TlSrSCl in P-1; ML-r2SCAN+rVV10; hole mass: 1.20 m_e
amorphous Sb36W22In10Te32; ML-r2SCAN with HSE06's shift (remark: a learned potential made the glass; this method failed a lab check); predicted Tauc gap: 0.88 eV
Ba5PLa3 in P2/m; ML-hybrid DFT (HSE06); predicted band gap: 0.00 eV
(012)-oriented Cs2FePS7 surface in P-1; ML-r2SCAN+rVV10; ionization potential: 4.79 eV
interface of β-Al0.25In0.25Ga1.5O3 with β-(Al0.375Ga0.625)2O3 grown on β-AlIn0.25Ga0.75O3(001); an ML model of a dielectric-dependent hybrid + spin-orbit coupling (remark: this method failed a lab check); hole barrier from the first layer into the second: 0.07 eV
Pt2Sn3 on GaN(10-10); ML-r2SCAN with HSE06 band edges (remark: this method failed a lab check); electron barrier: 1.25 eV
(100)-oriented SnGe9Al6 surface in F-43m; ML-DFT (r2SCAN); ionization potential: 4.80 eV
Mg3SO2 in P2_1, Ga-for-Mg substitution (GaMg), under the most favorable growth conditions for the defect; ML-r2SCAN with HSE06 band edges (remark: further charges may be stable); formation energy with Fermi level in mid gap: 0.11 eV
MgZnSSe in P3m1; ML-DFT (r2SCAN); electronic permittivity by r2SCAN: 4.90
ML WSe2/Cu(110) interface; ML-r2SCAN+rVV10 with HSE06 band edges (remark: this method failed a lab check); electron barrier: 0.63 eV
GdMn2FeTe3O14 in P-31c; ML-r2SCAN+U and HSE06; static permittivity: 13.2
β-Mo2N(100)/hexagonal AlN(11-20) stack; ML-r2SCAN+rVV10 with HSE06 band edges (remark: this method failed a lab check); electron barrier: 2.70 eV